A machine-learned model estimated all of the following values to approximate the stated functional; they are not calculations or measurements. Some random noise has been added.

For Sb at a site normally held by Ge at the Ge(111) face beneath a layer of Na (remark: an idealized interface), the surrogate r2SCAN dopant segregation energy (positive if the dopant prefers the semiconductor interior to every interface site) is -1.5 eV.
This section concerns Sc at an interstitial site at an interface site in the ZrSi/Si(110) stack (remark: an idealized interface), whose segregation energy (dopant energy at the best interface site minus that inside the semiconductor) in surrogate r2SCAN is about -1.5 eV.
With the surrogate r2SCAN functional, the dopant segregation energy for the Sn_Si substitutional defect at the interface between TaRu (relaxed from COD 1523017) and SiGe(001) (remark: an idealized interface) works out to -1.00 eV.
Next is an interstitial Au atom at the boundary between Si(110) and a film of HfGe (remark: an idealized interface), where surrogate r2SCAN puts the segregation energy (energy change on moving the dopant from inside the semiconductor to its most stable interface site) at about -2.2 eV.
Note on substitutional Sb on the Ge site at the Li/Ge(001) interface (remark: an idealized interface): segregation energy (final minus initial energy as the dopant leaves the semiconductor interior for the best interface site) with surrogate r2SCAN is about -1.2 eV.
Evaluating the dopant segregation energy (positive if the dopant prefers the semiconductor interior to every interface site) for the IrGa/Si(110) interface with an extra Fe atom between lattice sites (remark: an idealized interface) with surrogate r2SCAN gives about -2.3 eV.
